# Predictions of a model fitted to DFT for known or invented materials (not first-principles results)

* monoclinic AgBaF5 [C2/c, #15]: ML-r²SCAN shifted to the HSE06 gap ideal PCE at 0.5 μm absorber thickness (direct transitions only) 11.8 %